Estimated by a model fitted to DFT

[ML-estimated r2SCAN+rVV10] monoclinic MoO₂(010)/Ruddlesden-Popper Ca₃Ti₂O₇(110) interface (remark: this method failed a lab check: work of separation): work of separation = 0.9 J/m2
[ML-estimated r2SCAN+rVV10] orthorhombic PtGe₂(110)/cubic ScPdSb(100) interface (remark: this method failed a lab check: work of separation): work of separation = 1.59 J/m2
[ML-estimated r2SCAN+rVV10] orthorhombic SrHfO₃(001)/spinel ZnCr₂O₄(110) interface: work of separation = 3.04 J/m2
[ML-estimated r2SCAN+rVV10] trigonal Ag₂F(011̄1)/cubic SrSe(100) interface (remark: this method failed a lab check: work of separation): work of separation = 0.99 J/m2